These calculated values have been blurred a little, so none is exact.

The valence band lineup (first layer measured from the second layer) that approximate HSE06 + SOC assigns to Zn0.5625Cd0.4375S/ZnS0.8125Te0.1875 on ZnS0.8125Te0.1875(001) is -0.84 eV.
As for InP0.25As0.75/Ga0.1875In0.8125As grown on InAs0.5P0.5(001), the valence band lineup (first layer measured from the second layer) with approximate HSE06 + SOC comes out at about -0.18 eV.
The approximate HSE06 + SOC prediction for the valence band lineup (first layer measured from the second layer) of AlP/AlP0.75As0.25 grown on GaAs(001) is about -0.3 eV.
Evaluating the valence band lineup (first layer measured from the second layer) for KTaO3/NaTa0.5Nb0.5O3 on KTa0.25Nb0.75O3(001) with approximate dielectric-dependent hybrid + SOC gives about -0.24 eV.
Approximate HSE06 + SOC predicts the valence band lineup (first layer measured from the second layer) for Zn0.8125Cd0.1875S0.625Se0.375/In0.4375Al0.5625As0.375P0.625 grown on Ge(110) to be -0.70 eV.
Our approximate HSE06 + SOC estimate of the valence band lineup (first layer measured from the second layer) for In0.3125Al0.0625Ga0.625P/In0.0625Ga0.9375As0.0625P0.9375 grown on AlP(001) is about 0.1 eV.
For In0.375Al0.4375Ga0.1875As/InP grown on InP(001), we find the approximate HSE06 + SOC valence band lineup (first layer measured from the second layer) to be about 0.19 eV.
Going by approximate HSE06 + SOC, the valence band lineup (first layer measured from the second layer) for In0.1875Al0.375Ga0.4375N/GaN grown on GaN(10−10) (remark: this method failed a lab check: barrier for holes) should be about -0.1 eV.
Density functional theory with approximate HSE06 + SOC puts the valence band lineup (first layer measured from the second layer) for Si/Si0.875Ge0.125 on Si0.75Ge0.25(110) at about 0.04 eV.
For the valence band lineup (first layer measured from the second layer) for AlSb0.6875As0.3125/GaSb0.25As0.75 grown on InP(001), the approximate HSE06 + SOC value is -0.18 eV.
Density functional theory with approximate HSE06 + SOC puts the valence band lineup (first layer measured from the second layer) for Al0.375In0.625P/Al0.1875Ga0.8125As0.875P0.125 grown on GaAs(001) at -0.58 eV.
Based on approximate HSE06 + SOC, the valence band lineup (first layer measured from the second layer) for Cd0.375Hg0.625S/Mg0.875Cd0.125Se grown on InP(001) is estimated at about 0.72 eV.
For GaAs/GaAs0.375P0.25Sb0.375 on GaAs(001), the approximate HSE06 + SOC valence band lineup (first layer measured from the second layer) is about -0.21 eV.
Here the valence band lineup (first layer measured from the second layer) for GaP/Ga0.875Al0.125P grown on GaP(001) is given by approximate HSE06 + SOC as about -0.02 eV.
